Surrogate-model predictions

crystal & theory & remark & result \\
\hline
MoSi2-type TaNi$_{2}$ (110)/cubic AlP (110) & ML-r2SCAN+rVV10 & this method failed a lab check: work of separation & work per unit area to separate the interface into two free surfaces 2.57 J/m^2 \\
bcc Cr (100)/orthorhombic NiSi (111) & ML-r2SCAN+rVV10 & - & work per unit area to separate the interface into two free surfaces 3.76 J/m^2 \\
orthorhombic PtGe$_{2}$ (101)/marcasite-type CuSe$_{2}$ (001) & ML-r2SCAN+rVV10 & - & work per unit area to separate the interface into two free surfaces 1.09 J/m^2 \\
cubic TmMg (100)/hexagonal ScB$_{2}$ (0001) & ML-r2SCAN+rVV10 & - & work per unit area to separate the interface into two free surfaces 4.43 J/m^2 \\
hexagonal LaZn$_{5}$ (0001)/hexagonal YCu$_{5}$ (11-21) & ML-r2SCAN+rVV10 & - & work per unit area to separate the interface into two free surfaces 2.92 J/m^2 \\
R-3m PtCoO2(0001) on I4/mmm VNi3(112) & ML-r2SCAN+rVV10 & - & work per unit area to separate the interface into two free surfaces 6.13 J/m^2 \\
D03 LaMg$_{3}$ (111)/tetragonal BaO$_{2}$ (001) & ML-r2SCAN+rVV10 & this method failed a lab check: work of separation & work per unit area to separate the interface into two free surfaces 3.69 J/m^2 \\
orthorhombic RuB$_{2}$ (110)/α-Pt$_{2}$Si (101) & ML-r2SCAN+rVV10 & - & work per unit area to separate the interface into two free surfaces 2.91 J/m^2 \\
rhombohedral Ni$_{3}$Se$_{2}$ (10-11)/L21 Co$_{2}$MnAl (110) & ML-r2SCAN+rVV10 & - & work per unit area to separate the interface into two free surfaces 2.13 J/m^2 \\
tetragonal CuInSe$_{2}$ (101)/monoclinic Ag$_{2}$SiS$_{3}$ (10-1) & ML-r2SCAN+rVV10 & - & work per unit area to separate the interface into two free surfaces 0.41 J/m^2 \\
cubic PtSn$_{2}$ (110)/TaN (10-10) (P-6m2) & ML-r2SCAN+rVV10 & - & work per unit area to separate the interface into two free surfaces 0.78 J/m^2 \\
Cu (001) on CdF$_{2}$ (111) & ML-r2SCAN+rVV10 & this method failed a lab check: a work of adhesion's change between two substrates & reversible work per unit area to separate the interface into two free surfaces 0.85 J/m^2 \\
Im-3m Ta(110) on Cmcm Zr3AlN(010) & ML-r2SCAN+rVV10 & - & work per unit area to separate the interface into two free surfaces 4.41 J/m^2 \\
orthorhombic BiTi$_{8}$O$_{7}$ (010)/hexagonal Ni$_{3}$N (0001) & ML-r2SCAN+rVV10 & - & work per unit area to separate the interface into two free surfaces 3.09 J/m^2 \\
B$_{27}$-TiB (210)/tetragonal Ni$_{3}$P (100) & ML-r2SCAN+rVV10 & - & work per unit area to separate the interface into two free surfaces 4.4 J/m^2 \\
hexagonal WC (10-11)/cubic LuS (100) & ML-r2SCAN+rVV10 & - & work per unit area to separate the interface into two free surfaces 2.96 J/m^2 \\
cubic TiC (100)/hexagonal NdGa$_{2}$ (0001) & ML-r2SCAN+rVV10 & - & work per unit area to separate the interface into two free surfaces 2.31 J/m^2 \\
hexagonal Mg (10-10)/CsCl-type YbIn (111) & ML-r2SCAN+rVV10 & - & work per unit area to separate the interface into two free surfaces 1.7 J/m^2 \\
bcc Li (111)/cubic Mg$_{2}$Sn (111) & ML-r2SCAN+rVV10 & this method failed a lab check: work of separation & work per unit area to separate the interface into two free surfaces 1.33 J/m^2 \\
rhombohedral KBrO$_{3}$ (11-20)/orthorhombic As$_{2}$SO$_{6}$ (001) & ML-r2SCAN+rVV10 & - & work per unit area to separate the interface into two free surfaces 0.28 J/m^2 \\
δ-Ni$_{2}$Si (101)/fcc Cu (111) & ML-r2SCAN+rVV10 & - & work per unit area to separate the interface into two free surfaces 3.49 J/m^2 \\
monoclinic Ba$_{2}$ZnO$_{3}$ (001)/orthorhombic PbZrO$_{3}$ (001) & ML-r2SCAN+rVV10 & - & work per unit area to separate the interface into two free surfaces 1.71 J/m^2 \\
P-3m1 Sc2C(01-11) on P-31m Li2ZrF6(10-10) & ML-r2SCAN+rVV10 & this method failed a lab check: work of separation & work per unit area to separate the interface into two free surfaces 0.56 J/m^2 \\
orthorhombic ScAlO$_{3}$ (110)/β-TeO$_{3}$ (0001) & ML-r2SCAN+rVV10 & - & work per unit area to separate the interface into two free surfaces 2.31 J/m^2 \\
tetragonal VNi$_{3}$ (101)/orthorhombic Bi$_{2}$SiO$_{5}$ (110) & ML-r2SCAN+rVV10 & this method failed a lab check: work of separation & work per unit area to separate the interface into two free surfaces 2.84 J/m^2 \\
P6/mmm HfB2(10-11) on I4/m Nb5Te4(110) & ML-r2SCAN+rVV10 & - & work per unit area to separate the interface into two free surfaces 1.59 J/m^2 \\
F-43m BeS(110) on Pnma LaYO3(100) & ML-r2SCAN+rVV10 & - & work per unit area to separate the interface into two free surfaces 1.64 J/m^2 \\
P-3m1 CaMg2As2(0001) on Pnma GdAlO3(100) & ML-r2SCAN+rVV10 & - & work per unit area to separate the interface into two free surfaces 1.06 J/m^2 \\
hexagonal Ti$_{5}$Si$_{3}$ (10-10)/orthorhombic K$_{2}$S$_{3}$ (010) & ML-r2SCAN+rVV10 & this method failed a lab check: work of separation & work per unit area to separate the interface into two free surfaces 3.54 J/m^2 \\
antiperovskite Ti$_{3}$InN (100)/fluorite-type NiSi$_{2}$ (110) & ML-r2SCAN+rVV10 & - & work per unit area to separate the interface into two free surfaces 3 J/m^2 \\
P21/m HfS3(001) on F-43m ZnTe(110) & ML-r2SCAN+rVV10 & - & work per unit area to separate the interface into two free surfaces 0.21 J/m^2 \\
tetragonal Ga$_{2}$Te$_{5}$ (121)/cubic ZnS (110) & ML-r2SCAN+rVV10 & - & work per unit area to separate the interface into two free surfaces 0.48 J/m^2 \\